# ML estimates for materials that may not exist (not calculations)

1. V2SO4(SbO3)2 (space group C2/c), at 300 K: ML-r2SCAN+rVV10 κ<sub>L</sub> (isotopically pure) 1.98 W/(m K)
2. BaAsF<sub>7</sub> (space group P-1), at T = 300 K: ML-r2SCAN κ<sub>L</sub> (isotopically pure) 0.77 W/(m K)